# A fitted model's guesses for real and hypothetical materials (not first-principles results)

orthorhombic GaScO3 (Pnma), at 300 K; ML-r²SCAN; coherences' conductivity κ_C as a percentage of total lattice thermal conductivity 13.6
orthorhombic CuCe2SbS5 (Ima2), at 300 K; ML-r²SCAN; coherences' conductivity κ_C as a percentage of total lattice thermal conductivity 26.9
monoclinic AlSr2LiS4 (P21/m), at 300 K; ML-r²SCAN+rVV10; coherences' conductivity κ_C as a percentage of total lattice thermal conductivity 17.0
tetragonal NaSi2As3 (P42/nmc), at 300 K; ML-r²SCAN+rVV10; coherences' conductivity κ_C as a percentage of total lattice thermal conductivity 7.3
monoclinic Sn3TeSe2 (Pm), at 300 K; ML-r²SCAN+rVV10; coherences' conductivity κ_C as a percentage of total lattice thermal conductivity 10.0
BaPr2NiO5 (Immm), at 300 K; ML-r²SCAN+U; coherences' conductivity κ_C as a percentage of total lattice thermal conductivity 21.3
triclinic Mg3GeIrCN3 (P-1), at 300 K; ML-r²SCAN+rVV10; coherences' conductivity κ_C as a percentage of total lattice thermal conductivity 3.3
SrGd2O4 (Pnma), at 300 K; ML-r²SCAN; coherences' conductivity κ_C as a percentage of total lattice thermal conductivity 13.6
Ca3Pd2Si4O14 (C2/c), at 300 K; ML-r²SCAN+U; coherences' conductivity κ_C as a percentage of total lattice thermal conductivity 23.9
Dy4AlGaN2O6 (I4mm), at 300 K; ML-r²SCAN; coherences' conductivity κ_C as a percentage of total lattice thermal conductivity 10.0
cubic NbAg3Se4 (P-43m), at 300 K; ML-r²SCAN+rVV10; coherences' conductivity κ_C as a percentage of total lattice thermal conductivity 3.9
monoclinic LaMgSrSbO6 (Pc), at 300 K; ML-r²SCAN; coherences' conductivity κ_C as a percentage of total lattice thermal conductivity 10.8
triclinic Cd3Sb4S10 (P1), at 300 K; ML-r²SCAN; coherences' conductivity κ_C as a percentage of total lattice thermal conductivity 25.1
HgMgS2 (I-42d), at 300 K; ML-r²SCAN; coherences' conductivity κ_C as a percentage of total lattice thermal conductivity 13.4
monoclinic Y2CaSi2S8 (Cc), at 300 K; ML-r²SCAN; coherences' conductivity κ_C as a percentage of total lattice thermal conductivity 52.2
monoclinic ZrLi2TeSeS (C2/m), at 300 K; ML-r²SCAN; coherences' conductivity κ_C as a percentage of total lattice thermal conductivity 11.5